Surrogate-model predictions

A Nb<sub>Ga</sub>-V<sub>Ga</sub> pair in beta-gallium sesquioxide [C2/m] was studied in ML-HSE06 (remark: shallow levels aren't counted), where its transition level above valence band (-1/-2) equals 4.05 eV.
Within ML-estimated HSE06, a Ta<sub>Ga</sub>-V<sub>N</sub> pair in GaN (gallium mononitride) (remark: shallow levels aren't counted) is found to have a transition level above valence band (+3/+2) of 1.43 eV.
Within surrogate HSE06, an Al<sub>B</sub>-Br<sub>N</sub> pair in h-boron nitride [P6<sub>3</sub>/mmc] (remark: shallow levels aren't counted) is found to have a transition level above valence band (+1/0) of 3.33 eV.
Within ML-estimated HSE06, a Ge<sub>Ca</sub>-In<sub>Ca</sub> pair in cubic calcium difluoride (remark: shallow levels aren't counted) is found to have a transition level above valence band (-1/-2) of 8.14 eV.
Within surrogate HSE06, a Fe<sub>Ga</sub>-Nb<sub>Zn</sub> pair in InGaZnO<sub>4</sub> (indium gallium zinc oxide) [P2/m] (ordered mixed crystal) (remark: shallow levels aren't counted) is found to have a transition level above valence band (+1/0) of 2.84 eV.
Within ML-HSE06, a Be<sub>Zn</sub>-Ni<sub>i</sub> pair in ZnTe (zinc telluride) (remark: shallow levels aren't counted) is found to have a transition level above valence band (+2/+1) of 0.19 eV.
Within ML-estimated HSE06, a B<sub>Al</sub>-Sr<sub>Al</sub> pair in α-aluminum(III) oxide [R-3c] (remark: shallow levels aren't counted) is found to have a transition level above valence band (+2/+1) of 0.43 eV.
An In<sub>Zr</sub>-F<sub>i</sub> pair in baddeleyite (zirconium(IV) oxide) was studied in ML-HSE06 (remark: shallow levels aren't counted), where its transition level above valence band (0/-2) equals 1.69 eV.
Within ML-HSE06, a N<sub>As</sub>-Ni<sub>B</sub> pair in zinc-blende boron monoarsenide (remark: shallow levels aren't counted) is found to have a transition level above valence band (0/-1) of 0.76 eV.
An In<sub>Si</sub>-Te<sub>N</sub> pair in beta-trisilicon tetranitride [P6<sub>3</sub>/m] was studied in ML-predicted HSE06 (remark: shallow levels aren't counted), where its transition level above valence band (+2/+1) equals 0.59 eV.
Within ML-HSE06, C on Ga's site next to a vacancy of P in zinc-blende GaP [F-43m] (remark: shallow levels aren't counted) is found to have a transition level above valence band (+1/0) of 0.94 eV.
An Au<sub>Si</sub>-Zn<sub>Si</sub> pair in Si (elemental silicon) was studied in estimated HSE06 (remark: shallow levels aren't counted), where its transition level above valence band (-1/-2) equals 1.11 eV.
As on O's site next to F on O's site in alpha-quartz SiO2 [P3221] was studied in estimated HSE06 (remark: shallow levels aren't counted), where its transition level above valence band (0/-2) equals 6.46 eV.
A C<sub>As</sub>-Nb<sub>Ga</sub> pair in GaAs (gallium monoarsenide) was studied in estimated HSE06 (remark: shallow levels aren't counted), where its transition level above valence band (0/-1) equals 1.02 eV.
A Sn<sub>Ge</sub>-Be<sub>i</sub> pair in Ge (germanium) was studied in estimated HSE06 (remark: shallow levels aren't counted), where its transition level above valence band (+2/0) equals 0.33 eV.
A V<sub>O</sub>-Ni<sub>i</sub> pair in wurtzite beryllium monoxide was studied in ML-predicted HSE06 (remark: shallow levels aren't counted), where its transition level above valence band (+3/+2) equals 1.96 eV.
Within ML-HSE06, a P<sub>C</sub>-Ti<sub>C</sub> pair in C (carbon) [Fd-3m] (remark: shallow levels aren't counted) is found to have a transition level above valence band (+1/0) of 3.56 eV.
A Si<sub>O</sub>-F<sub>i</sub> pair in monoclinic hafnium(IV) oxide was studied in ML-estimated HSE06 (remark: shallow levels aren't counted), where its transition level above valence band (0/-1) equals 3.27 eV.
A C<sub>O</sub>-Be<sub>i</sub> pair in anatase titanium(IV) oxide was studied in surrogate HSE06 (remark: shallow levels aren't counted), where its transition level above valence band (+6/+2) equals 2.91 eV.
Within surrogate HSE06, a Ga<sub>Al</sub>-Sn<sub>Al</sub> pair in AlN (aluminium nitride) (remark: shallow levels aren't counted) is found to have a transition level above valence band (+1/-1) of 4.49 eV.
Within estimated HSE06, a Fe<sub>Zr</sub>-Ta<sub>Hf</sub> pair in ordered Hf<sub>0.5</sub>Zr<sub>0.5</sub>O<sub>2</sub> [Pc] (ordered mixed crystal) (remark: shallow levels aren't counted) is found to have a transition level above valence band (+1/0) of 1 eV.
Within ML-estimated HSE06, an As<sub>La</sub>-Li<sub>La</sub> pair in A-lanthanum sesquioxide (remark: shallow levels aren't counted) is found to have a transition level above valence band (-4/-6) of 4.73 eV.
An As<sub>S</sub>-N<sub>S</sub> pair in 2H-tungsten(IV) sulfide was studied in surrogate HSE06 (remark: shallow levels aren't counted), where its transition level above valence band (0/-1) equals 0.47 eV.
Within ML-predicted HSE06, B on In's site next to Ga on P's site in zinc-blende InP [F-43m] (remark: shallow levels aren't counted) is found to have a transition level above valence band (+2/+1) of 0.21 eV.